Estimates, from a fitted model

ML-estimated highest zone-centre phonon frequency [cm-1]:
KCdP = 250
Na2La5Ti3N3O22 = 1300
GdBS3 = 820
Sc2MoTa2O10 = 860
SrHf2(OP)2 = 560
chalcopyrite MgSiSb2 = 360
Tb4Zr3O12 = 760
Sm1.36Si2Mg1.64 = 360
Na2.97Cs0.03N = 400
OsO1.94Hf0.06 = 740
Rb3Sr2Pb6Br19 = 160
NaMnH4SO6F = 2900
BaTiV2O8 = 970
Ba3YIn4Ag3 = 160
SeC6O6 = 2200
RbSiNO = 1200
aluminium monosulfide = 480
SiO1.84Se0.16 = 1200
Ni2AlSbO6 = 760
Sm0.95Gd0.05Br3 = 180
Hf3Al2C = 610
NaNd(WO4)2 = 920
Nd6Y6Ru6Br2O29 = 750
TbH3C3O6 = 3100
Ba(ONa)2 = 350
Mn0.63Fe0.37Al2O4 = 810
NiMoS4 = 480
Sm2MnPbO6 = 660
KAuN2 = 1400
CsKPdC2 = 1800
SbSeCl = 260
thallium(I) orthovanadate = 790